Surrogate-model predictions for possibly hypothetical materials (not first-principles results)

junction between Hg0.375Cd0.625S0.3125Te0.6875 and CdTe, (001) orientation, at the in-plane lattice constant of CdTe / ML-HSE06+SOC (remark: this method failed a lab check) / conduction band lineup (CdTe measured from Hg0.375Cd0.625S0.3125Te0.6875): 0.71 eV